Machine-learning estimates, not calculations

crystal, case, method, migration barrier [eV]
GeO2, "+3 state of Br(i), α-quartz", surrogate HSE06, 1.21